At the ML-DFT (r2SCAN) level, NaAlH4 [P21/c] shows a vibrational free energy (50 K) of 139 meV/atom.

At the ML-DFT (r2SCAN) level, Ba2LiSbS4 [I-42m, #121] shows a vibrational free energy (50 K) of 30 meV/atom.

At the ML-DFT (r2SCAN) level, AgPr2(CN2)2F3 [C2/c] shows a vibrational free energy (50 K) of 80 meV/atom.

At the ML-r²SCAN+rVV10 level, Cu3TaTe2S2 [Cmm2] shows a vibrational free energy (50 K) of 30 meV/atom.